Estimated by a model fitted to DFT

Calculations on MoSi2-type TaNi₂(001)/hexagonal MgTe(10-10) with ML-r²SCAN+rVV10 (remark: this method failed a lab check: work of separation) yield a W_sep of 1.6 J/m².
Calculations on tetragonal ZrAl₃(101)/fcc Al(110) with ML-r²SCAN+rVV10 yield a W_sep of 2.3 J/m².
Calculations on tetragonal CuMnAs(100)/hexagonal Zr(10-11) with ML-r²SCAN+rVV10 yield a W_sep of 3.3 J/m².
With ML-r²SCAN+rVV10, we obtain for R-3 CaSnO3(01-12) on C2/c SrAl4O7(100) a W_sep of 1 J/m².